Estimates from a network trained on simulations for materials that may not exist (not first-principles results):

ML-r2SCAN run on NiSe2 in Pa-3 finished: Poisson ratio = 0.22
ML-r2SCAN run on FeTa4Mg3Ge2 in P42/n, No. 86 finished: Poisson ratio = 0.29
ML-r2SCAN run on ordered BaRh3Sb0.5P0.5 in R-3m, No. 166 finished: Poisson ratio = 0.36
ML-r2SCAN run on Ga5As in C2/m, No. 12 finished: Poisson ratio = 0.30